ML estimates for known or invented materials (not simulated directly).

Q: What does ML-r2SCAN+rVV10 give for Zr4SnSe8 (space group P-4m2)?
A: The interband imaginary permittivity ε″ at 3 eV is 8.